crystal  symmetry  system  functional  remark  result
tetragonal Cu<sub>5</sub>Ti<sub>5</sub>Ge<sub>2</sub>  I4/m  -  ML-r²SCAN  -  bulk modulus 142 GPa
orthorhombic ScMg<sub>2</sub>PN<sub>4</sub>  Pmn2<sub>1</sub>  -  ML-r²SCAN  -  mean electron effective mass 1.42 electron masses
hexagonal CaH<sub>2</sub>  P6<sub>3</sub>/mmc  -  ML-r²SCAN  -  estimated band gap 0.95 eV
NbVTe4  P-62m  -  ML-HSE06  -  estimated band gap 0.00 eV
tetragonal Zn<sub>3</sub>AgO<sub>4</sub>  P4<sub>2</sub>/mmc  neutral silver vacancy (V<sub>Ag</sub>), Ag-rich chemical potentials  ML-r²SCAN  -  formation energy 1.37 eV
Al<sub>0.0625</sub>Ga<sub>0.9375</sub>As<sub>0.4375</sub>Sb<sub>0.5625</sub>/InAs<sub>0.0625</sub>P<sub>0.9375</sub> heterostructure grown on GaSb(001)  -  -  ML-HSE06 + spin-orbit coupling  this method failed a lab check  hole barrier from the first layer into the second 0.66 eV
(102)-oriented monoclinic PbGeSe<sub>2</sub> surface  Pm  from the bulk band edges  ML-HSE06  -  ionization potential 4.61 eV
magnesium titanium lanthanum oxide glass (Mg<sub>0.62</sub>Ti<sub>0.3</sub>La<sub>0.08</sub>O<sub>1.34</sub>)  -  -  ML-r2SCAN with HSE06's shift  a learned potential made the glass; this method failed a lab check  estimated Tauc gap 4.55 eV